Estimates for ideal, clean interfaces

Im-3m K(100) on Pnma ZrGe(010) / estimated r2SCAN+rVV10 / work of separation W_sep 0.88 J/m2
PbS (100) covered by FeSi (110) / estimated r2SCAN+rVV10 / work of separation W_sep 1.16 J/m2
P4/mmm Ba2Nb5O9(001) on Im-3m Na(100) / estimated r2SCAN+rVV10 / work of separation W_sep 1.34 J/m2
AlSb (111)A covered by InP (111)B / estimated r2SCAN+rVV10 / work of separation W_sep 2.26 J/m2
RbN3 (001) covered by PbTe (100) / estimated r2SCAN+rVV10 / work of separation W_sep 0.35 J/m2
YB12 (100) covered by CrB4 (101) / estimated r2SCAN+rVV10 / work of separation W_sep 4.12 J/m2
MoSe2 (0001) covered by NbIr (110) / estimated r2SCAN+rVV10 (remark: this method failed a lab check: work of separation) / work of separation W_sep 1.6 J/m2
rhombohedral Al2O3 (11-23) covered by Cu3Al (001) / estimated r2SCAN+rVV10 (remark: this method failed a lab check: work of separation) / work of separation W_sep 1.78 J/m2
GeAsSe (001) covered by Ag2BaSnSe4 (001) / estimated r2SCAN+rVV10 / work of separation W_sep 0.28 J/m2
Ti3AlC (100) covered by Pt2Si3 (10-10) / estimated r2SCAN+rVV10 / work of separation W_sep 2.84 J/m2
BaAgP (10-10) covered by Au (110) / estimated r2SCAN+rVV10 (remark: this method failed a lab check: work of separation) / work of separation W_sep 1.75 J/m2
rhombohedral InSe (0001) covered by CrI3 (0001) / estimated r2SCAN+rVV10 / work of separation W_sep 0.25 J/m2
hexagonal Co (0001) covered by PtGe (011) / estimated r2SCAN+rVV10 / work of separation W_sep 2.7 J/m2
Ti3SiC2 (0001) covered by Ho (0001) / estimated r2SCAN+rVV10 / work of separation W_sep 3.77 J/m2
Fm-3m LiF(100) on Fd-3m CoAl2O4(110) / estimated r2SCAN+rVV10 / work of separation W_sep 0.73 J/m2
Bi12GeO20 (110) covered by TiSi (110) / estimated r2SCAN+rVV10 (remark: this method failed a lab check: work of separation) / work of separation W_sep 1.89 J/m2